amorphous Hf74Mg15Ta11 oxide
functional: ML-r2SCAN+rVV10
remark: a learned potential made the glass
formation energy E_f: -3.57 eV per atom

amorphous (ZrO2)0.85(SiO2)0.07(MgO)0.08
functional: ML-r2SCAN+rVV10
remark: a learned potential made the glass
formation energy E_f: -3.57 eV per atom

amorphous Si0.95Sr0.05O1.442N0.338
functional: ML-r2SCAN+rVV10
remark: a learned potential made the glass
formation energy E_f: -2.55 eV per atom

amorphous (Ta2O5)0.724(TiO2)0.172(HfO2)0.103
functional: ML-r2SCAN+rVV10
remark: a learned potential made the glass
formation energy E_f: -3.09 eV per atom

amorphous (TeO2)0.765(Li2O)0.235
functional: ML-r2SCAN+rVV10
remark: a learned potential made the glass
formation energy E_f: -1.43 eV per atom

amorphous (SnO2)0.793(In2O3)0.087(SiO2)0.12
functional: ML-r2SCAN+rVV10
remark: a learned potential made the glass
formation energy E_f: -1.86 eV per atom

amorphous In80Sn17Zn3 oxide
functional: ML-r2SCAN+rVV10
remark: a learned potential made the glass
formation energy E_f: -1.77 eV per atom

amorphous P0.53Al0.47O0.716N0.876
functional: ML-r2SCAN+rVV10
remark: a learned potential made the glass
formation energy E_f: -1.78 eV per atom

amorphous Si36Te40Se24 (at.%)
functional: ML-r2SCAN+rVV10
remark: a learned potential made the glass
formation energy E_f: -0.12 eV per atom

amorphous Si74P5N21 (at.%, mass density 2.474 g cm⁻³)
functional: ML-r2SCAN+rVV10
remark: a learned potential made the glass
formation energy E_f: -0.16 eV per atom

amorphous Si82Al9B9 oxide
functional: ML-r2SCAN+rVV10
remark: a learned potential made the glass
formation energy E_f: -2.94 eV per atom

amorphous Si51Te49 oxide
functional: ML-r2SCAN+rVV10
remark: a learned potential made the glass
formation energy E_f: -2.02 eV per atom

amorphous Sb7Ge6Se87
functional: ML-r2SCAN+rVV10
remark: a learned potential made the glass
formation energy E_f: 0.01 eV per atom

amorphous Ti56W44 oxide
functional: ML-r2SCAN+rVV10
remark: a learned potential made the glass
formation energy E_f: -2.74 eV per atom

amorphous Fe38P14N48 (at.%)
functional: ML-DFT (r2SCAN)
remark: a learned potential made the glass
formation energy E_f: -0.15 eV per atom

amorphous Si0.93Ge0.07O0.959N0.694
functional: ML-r2SCAN+rVV10
remark: a learned potential made the glass
formation energy E_f: -1.98 eV per atom

amorphous Hf44Si32La24 oxide
functional: ML-r2SCAN+rVV10
remark: a learned potential made the glass
formation energy E_f: -3.51 eV per atom

amorphous Zr27Sb49Se24 (at.%)
functional: ML-r2SCAN+rVV10
remark: a learned potential made the glass
formation energy E_f: -0.47 eV per atom

amorphous Ge50Zn41B9 oxide
functional: ML-r2SCAN+rVV10
remark: a learned potential made the glass
formation energy E_f: -1.76 eV per atom

amorphous (Ga2O3)0.307(SnO2)0.444(ZnO)0.248
functional: ML-r2SCAN+rVV10
remark: a learned potential made the glass
formation energy E_f: -1.84 eV per atom

amorphous (MgO)0.602(Al2O3)0.205(HfO2)0.193
functional: ML-r2SCAN+rVV10
remark: a learned potential made the glass
formation energy E_f: -3.20 eV per atom

amorphous Zr12Fe8Si80 (at.%)
functional: ML-DFT (r2SCAN)
remark: a learned potential made the glass
formation energy E_f: 0.06 eV per atom

amorphous Ni89H11 (at.%, mass density 2.771 g cm⁻³)
functional: ML-r2SCAN+rVV10
remark: a learned potential made the glass
formation energy E_f: 0.32 eV per atom

amorphous Si0.52Al0.48O0.721N0.693
functional: ML-r2SCAN+rVV10
remark: a learned potential made the glass
formation energy E_f: -2.09 eV per atom

amorphous As29Te43Se28
functional: ML-r2SCAN+rVV10
remark: a learned potential made the glass
formation energy E_f: 0.06 eV per atom

amorphous Te53Ge29Co18 oxide
functional: ML-r2SCAN+rVV10
remark: a learned potential made the glass
formation energy E_f: -1.37 eV per atom

amorphous In22Ge58S20 (at.%)
functional: ML-r2SCAN+rVV10
remark: a learned potential made the glass
formation energy E_f: -0.08 eV per atom

amorphous (MgO)0.92(GeO2)0.08
functional: ML-r2SCAN+rVV10
remark: a learned potential made the glass
formation energy E_f: -2.73 eV per atom

amorphous Hf24Te42S34
functional: ML-r2SCAN+rVV10
remark: a learned potential made the glass
formation energy E_f: -0.77 eV per atom

amorphous (Al2O3)0.55(B2O3)0.34(Ga2O3)0.11
functional: ML-r2SCAN+rVV10
remark: a learned potential made the glass
formation energy E_f: -2.83 eV per atom

amorphous As6S39Te55
functional: ML-r2SCAN+rVV10
remark: a learned potential made the glass
formation energy E_f: 0.12 eV per atom

amorphous Ge16P12Te47Se25 (at.%)
functional: ML-r2SCAN+rVV10
remark: a learned potential made the glass
formation energy E_f: 0.02 eV per atom